Estimates, from a fitted model

For each compound: ML-estimated average volume per atom [Å³]; ML-estimated melting point [K]
C1 La3 Pb1: 28.6 1777
ZrF2 (zirconium(II) fluoride): 13.06 1421
Hg3 Pr1: 24.0 1064
Ba1 Br2 Cl2 H4 O1 P6: 21.0 559
C4 Ni4 Sr1: 11.95 1465
Tb2ZnAsH4N3O4: 10.72 1143
Au5 Br4 Ce10: 28.3 1447
Y3Si2S3O6F23: 14.41 533